CoAl(110) on an YVO4(100) substrate / ML-r2SCAN+rVV10 (remark: this method failed a lab check) / work of separation 0.92 J m-2
Cu(111) on a B-ended AlB2(0001) substrate / ML-r2SCAN+rVV10 (remark: this method failed a lab check) / work of separation 3.32 J m-2
Al3Sc(111) on TiB(101) (FeB structure) / ML-r2SCAN+rVV10 (remark: this method failed a lab check) / work of separation 3.13 J m-2
Pt(111) on an InTaO4(−111) substrate / ML-r2SCAN+rVV10 (remark: this method failed a lab check) / work of separation 1.26 J m-2
Y(0001) on a ReB2(10−10) substrate / ML-r2SCAN+rVV10 (remark: this method failed a lab check) / work of separation 4.28 J m-2
Cd(0001) on a Sr2TiO4(001) substrate / ML-r2SCAN+rVV10 (remark: this method failed a lab check) / work of separation 0.66 J m-2
Ga(010) on a baddeleyite-structured HfO2(111) substrate / ML-r2SCAN+rVV10 (remark: this method failed a lab check) / work of separation 0.78 J m-2
Ni(001) on a MgB2(10−11) substrate / ML-r2SCAN+rVV10 (remark: this method failed a lab check) / work of separation 3.80 J m-2
W(110) on N-ended Ta2N(0001) (ε-Fe2N structure) / ML-r2SCAN+rVV10 (remark: this method failed a lab check) / work of separation 4.17 J m-2
Nb(110) on a Sc-ended ScB2(0001) substrate / ML-r2SCAN+rVV10 (remark: this method failed a lab check) / work of separation 3.47 J m-2
Ta(110) on a CaTiO3(001) substrate / ML-r2SCAN+rVV10 (remark: this method failed a lab check) / work of separation 2.32 J m-2
In(101) on Bi2O3(−101) (bismite structure) / ML-r2SCAN+rVV10 (remark: this method failed a lab check) / work of separation 0.52 J m-2
Cu(111) on a Hf-ended HfB2(0001) substrate / ML-r2SCAN+rVV10 (remark: this method failed a lab check) / work of separation 4.29 J m-2
K(110) on an anatase-structured TiO2(001) substrate / ML-r2SCAN+rVV10 (remark: this method failed a lab check) / work of separation 1.10 J m-2
NiAl(110) on a SnO(001) substrate / ML-r2SCAN+rVV10 (remark: this method failed a lab check) / work of separation 1.02 J m-2
RuAl(110) on a Mo-ended SrMoO3(001) substrate / ML-r2SCAN+rVV10 (remark: this method failed a lab check) / work of separation 2.52 J m-2
Pd(001) on a VB(111) substrate / ML-r2SCAN+rVV10 (remark: this method failed a lab check) / work of separation 4.58 J m-2
In(101) on a SnO2(110) substrate / ML-r2SCAN+rVV10 (remark: this method failed a lab check) / work of separation 1.33 J m-2
Au(111) on a Ti-ended Ti2SC(0001) substrate / ML-r2SCAN+rVV10 (remark: this method failed a lab check) / work of separation 4.22 J m-2
Al3Sc(111) on NaF(110) (rock salt structure) / ML-r2SCAN+rVV10 (remark: this method failed a lab check) / work of separation 0.67 J m-2
La(001) on a VSi-ended V3Si(001) substrate / ML-r2SCAN+rVV10 (remark: this method failed a lab check) / work of separation 2.77 J m-2
La(111) on a Pt2Si(112) substrate / ML-r2SCAN+rVV10 (remark: this method failed a lab check) / work of separation 3.47 J m-2
Y(0001) on ZnO(11−20) (wurtzite structure) / ML-r2SCAN+rVV10 (remark: this method failed a lab check) / work of separation 3.05 J m-2
CuZn(110) on a β-silicon nitride-structured Si3N4(10−10) substrate / ML-r2SCAN+rVV10 (remark: this method failed a lab check) / work of separation 1.91 J m-2